Learned estimates of DFT results:

| formula | theory | remark | result |
|---|---|---|---|
| amorphous Ta45Al24Mg23Sr8 oxide | ML-hybrid DFT (HSE06) | a learned potential made the glass | estimated band gap including tail states 5.01 eV |
| amorphous As23Sb27Si10Te40 | ML-hybrid DFT (HSE06) | a learned potential made the glass | estimated gap without tail states 1.36 eV |
| non-crystalline Si23.2Al11.4Y2.8Ti2O38.8N21.8 | ML-hybrid DFT (HSE06) | a learned potential made the glass | estimated band gap including tail states 3.61 eV |
| non-crystalline GaSbS (atomic ratio Ga:Sb:S = 10:22:68) | ML-r2SCAN+D3 | a learned potential made the glass | estimated gap without tail states 1.46 eV |